Surrogate-model predictions

Within estimated r2SCAN, Mn_i(+3) in ZnO (P63mc) (wurtzite) is found to have a migration barrier of 0.87 eV. Within ML-HSE06, Mg occupying one Ga site adjacent to Y occupying one Ga site in β-Ga2O3 is found to have an energy gain upon Mg_Ga(-1) + Y_Ga(0) → Mg_Ga–Y_Ga(-1) of 0.04 eV. Substitutional Ga on the Si site as a nearest neighbour of B at a site normally held by Si in silicon was studied in surrogate HSE06, where its binding energy of the complex formed via B_Si(-1) + Ga_Si(-1) + 2 h⁺ → B_Si–Ga_Si(0) equals 0.2 eV. Hf at an O site paired with Se on the O site in HfZrO4 (Pc) (an ordered alloy) was studied in surrogate HSE06, where its binding energy associated with Hf_O(-2) + Se_O(0) → Hf_O–Se_O(-2) equals 0.77 eV.